Properties predicted by machine learning (not first-principles results)

GaTi₃C₂ MAX phase, single Ti ↔ Ga site swap, charge: 0 by ML-r2SCAN meta-GGA => ΔE for site exchange of a nearby atom pair 3.91 eV
a-SiO₂/a-HfO₂ (oxide layer: 75% Ti + 25% Rb) by ML-r2SCAN meta-GGA (remark: a learned potential made the glass; this method failed a lab check; the HfO2 is largely crystalline) => ΔVt -0.692 V
gallium(III) telluride (space group Cc), Ti atom occupying a Ga lattice site (TiGa) by ML-r2SCAN+rVV10 with HSE06 band edges (remark: further charges may be stable) => (0/-1) CTL above the VBM 0.93 eV
NaCs(OH)Br (space group P2₁/m) by ML-HSE06 hybrid DFT => estimated band-gap energy 5.17 eV
Na₄Er₂Te₆O₁₉ (space group P1̄) by ML-r2SCAN+U => bulk modulus K 61 GPa
Bi(IO₃)₃ (space group P2₁/c) by ML-GGA-PBEsol => formation energy from the elements -0.53 eV atom⁻¹
amorphous Si46Sc45B9 oxide by ML-r2SCAN meta-GGA (remark: a learned potential made the glass) => static relative permittivity εr 9.0
Pmmn Ag3Sn(100) on Fm-3m Be2C(111) by ML-r2SCAN+rVV10 with HSE06 band edges (remark: this method failed a lab check) => ΦBn 1.41 eV
amorphous Si72Na23B5 oxide by ML-r2SCAN with HSE06's shift (remark: a learned potential made the glass; this method failed a lab check) => estimated optical band gap (Tauc) 6.49 eV
Zn₀.₄₅Sn₀.₃Ga₀.₁₈In₀.₀₇O₁.₄₂₅ glass by ML-r2SCAN+rVV10 (remark: a learned potential made the glass) => modulus of elasticity 112 GPa
CaCu₃Ti₃RuO₁₂ (space group P6̄) by ML-r2SCAN meta-GGA => formation energy from the elements -2.20 eV atom⁻¹
film of orthorhombic Ta₅B₆(111) on cubic BaNbO₃(100) by ML-r2SCAN+rVV10 (remark: this method failed a lab check) => ideal work of separation (W_sep) 2.60 J/m^2
β-Al0.75In0.25GaO3/β-Al1.25In0.5Ga0.25O3 on β-Ga2O3(010) by an ML model of a dielectric-dependent hybrid + SOC (remark: this method failed a lab check) => valence band lineup (β-Al₀.₇₅In₀.₂₅GaO₃ measured from β-Al₁.₂₅In₀.₅Ga₀.₂₅O₃) 0.16 eV
SiGe(100) covered by NiP by ML-r2SCAN with HSE06 band edges (remark: this method failed a lab check) => ΦBn 0.72 eV
PbLaBi3Si3O13 (space group Cm) by ML-r2SCAN meta-GGA => static k value 34.1
Ge₀.₆₂₅Si₀.₃₇₅/Ge₀.₂₅Si₀.₇₅ interface on a (110) AlSb substrate by ML-HSE06 + SOC (remark: this method failed a lab check) => conduction band lineup (Si₀.₇₅Ge₀.₂₅ measured from Si₀.₃₇₅Ge₀.₆₂₅) -0.03 eV
K₂Na₃B₃ (012) (space group Pmmm) by an ML model of the study of adsorption in HSE06 (starting from r2SCAN's structures) => ΔE_H* (HSE06) -0.33 eV
Fe₂HfBe (110) (space group Fm3̄m) by ML-r2SCAN meta-GGA => vacuum work function 4.21 eV
rubidium peroxide (space group Immm) by ML-r2SCAN+rVV10 => estimated band-gap energy 2.17 eV
AgCoSb (331) (space group F4̄3m) by ML-r2SCAN meta-GGA => surface formation energy 0.74 J/m^2
β-Ga₁.₂₅Al₀.₇₅O₃/β-Al₁.₅In₀.₂₅Ga₀.₂₅O₃ interface on a (2̄01) β-Al₁.₂₅In₀.₅Ga₀.₂₅O₃ substrate by an ML model of a dielectric-dependent hybrid + SOC (remark: this method failed a lab check) => valence band lineup (β-Al₀.₇₅Ga₁.₂₅O₃ measured from β-Al₁.₅In₀.₂₅Ga₀.₂₅O₃) 0.12 eV
orthorhombic bismuth metasilicate (space group Cmc2₁), Zn atom occupying a Bi lattice site (ZnBi) by an ML model of the study of a defect (r2SCAN, against HSE06's band edges) (remark: further charges may be stable) => defect formation energy for a midgap Fermi level, minimized over the allowed atomic chemical potentials 1.31 eV
MoCrNi₁₄ (space group P4/mmm) by ML-r2SCAN meta-GGA => ρ(300 K) 26.9 μΩ-cm
Sn₀.₇₆Zn₀.₂₁Hf₀.₀₃O₁.₇₉ glass by ML-r2SCAN meta-GGA (remark: a learned potential made the glass) => static relative permittivity εr 14.8